A fitted model's guesses for possibly hypothetical materials (not calculations).

Nb on Zr's site in ZrW2O8 in P213 was studied in ML-HSE06 (remark: further charges may be stable), where its transition level above valence band (0/-1) equals 4.49 eV.

The (201) surface plane of orthorhombic Nd4TeSe2S in Cmmm, orthorhombic was studied in ML-r2SCAN, where its surface energy equals 0.53 J/m2.

monoclinic Mn5B2O6F4 in P21/c, monoclinic was studied in ML-HSE06, where its predicted band gap equals 4.32 eV.

Within ML-r2SCAN with HSE06 band edges, LaPd5 on GaN(0001) (remark: this method failed a lab check) is found to have an electron barrier of 0.97 eV.